Estimates, from a fitted model

ML-estimated band gap [electron volts]
C2/m Rb2SnHg2Cl8 is 3.2
Cs4Cd0.2Hg0.8Se4HO0.5 is 1.8
InCu0.97Ag0.03Se2 is 1.0
CuOPrTe is 2.3
GeTeOs is 0.60
CsGdCdS3 is 3.5
Li3SI is 4.4
Na2ZnGe1.2Sn0.8S6 is 2.9
Li3GdSb2 is 0.60
Cr1.9O3Sb0.1 is 2.9
P-3m1 Y2Cl0.1O2.9 is 5.9
Eu(CuS)3 is 1.2
Gd2BaO4 is 4.9
Gd2Sn2TeS5 is 1.2
CaMg0.5Ti0.5O3 is 3.4
Ta2SnSe6 is 0.65